Surrogate-model predictions

Within ML-r2SCAN+rVV10, tetragonal strontium tungstate (001)/rhombohedral gallium oxide (10-11) is found to have a work of separation W_sep of 1.04 J/m².

fcc lead(110)/cubic zinc gallate (110) was studied in ML-r2SCAN+rVV10 (remark: this method failed a lab check: work of separation), where its work of separation W_sep equals 0.94 J/m².

hexagonal Zr5Ge3(10-10)/zinc-blende beryllium telluride (110) was studied in ML-r2SCAN+rVV10 (remark: this method failed a lab check: work of separation), where its work of separation W_sep equals 1.86 J/m².

Within ML-r2SCAN+rVV10, the interface between AgMg(110) and N-terminated Ti3AlN(111) (remark: this method has passed no lab check, and failed one on pairs that react) is found to have a work of separation W_sep of 2.21 J/m².

Within ML-r2SCAN+rVV10, tetragonal copper dialuminide (110)/L12 NbIr3(111) is found to have a work of separation W_sep of 4.64 J/m².

cubic Pd3Sn(100)/orthorhombic strontium zinc oxide (001) was studied in ML-r2SCAN+rVV10 (remark: this method failed a lab check: work of separation), where its work of separation W_sep equals 1.65 J/m².

Within ML-r2SCAN+rVV10, perovskite Ti3AlC(111)/tetragonal yttrium phosphate (110) (remark: this method failed a lab check: work of separation) is found to have a work of separation W_sep of 1.91 J/m².

cubic ScPd3(100)/cubic ZrRh3(111) was studied in ML-r2SCAN+rVV10, where its work of separation W_sep equals 3.89 J/m².

Within ML-r2SCAN+rVV10, I4/mmm MoSi2(110) on P42/mnm TaO2(101) is found to have a work of separation W_sep of 2.16 J/m².

fluorite-type PtIn2(111)/tetragonal iron platinum (101) was studied in ML-r2SCAN+rVV10, where its work of separation W_sep equals 2.3 J/m².

hexagonal beryllium(0001)/cubic zinc gallate (111) was studied in ML-r2SCAN+rVV10 (remark: this method failed a lab check: work of separation), where its work of separation W_sep equals 2.53 J/m².

Within ML-r2SCAN+rVV10, P42/mnm CrO2(100) on P4/nbm BaAl2Te4(100) (remark: this method failed a lab check: work of separation) is found to have a work of separation W_sep of 0.54 J/m².